# Neural-network predictions for real and hypothetical materials

When Rb3NaMg2Sn2 [Pm] is calculated with ML-r²SCAN, the r2SCAN gap without SOC is 0.35 eV.

We ran ML-r2SCAN+rVV10 on P2Se5 [C2/c] and found that its volumetric mass density is 3.92 g/cc.

When the hexagonal yttrium fluorosulfide (0001)/hexagonal tungsten disulfide (0001) heterojunction is calculated with ML-r2SCAN+rVV10 with HSE06 band edges, the electron barrier from WS2 into YSF is 0.80 eV.

When TlPa2Cl8 [P-1] is calculated with ML-r2SCAN+rVV10, the reflectance (λ = 650 nm) is 13.2 %.

When Rb2Pu3Cu7P4O28 [Cc] is calculated with ML-r2SCAN shifted to the HSE06 gap, the photovoltaic efficiency limit of a 0.5 μm film from direct optical transitions is 12.6 %.

When Y2Zn2In [P4/mbm] is calculated with ML-r²SCAN, the Im ε_inter at ħω = 1.25 eV is 25.8.

We ran ML-r²SCAN on AcNiOsO6 [P312] and found that its μ_0M is 0.132 T.

When Hf2V2Zn3 [P6/mmm] is calculated with ML-r²SCAN, the density of states at the Fermi energy is 0.498 per eV per atom.